Formula, Symmetry, Functional, Magnetic moment per atom [Bohr magnetons per atom]
Mn9Co4As3Pt3N2, "Pm, monoclinic", ML-r²SCAN, 0.005
SnNi15Co4, "P4/m, tetragonal", ML-r²SCAN, 0.890